Learned estimates of DFT results for known or invented materials:

| formula | space group | theory | L* value |
|---|---|---|---|
| monoclinic Y2Au2In | C2/c | ML-r²SCAN | 80.3 |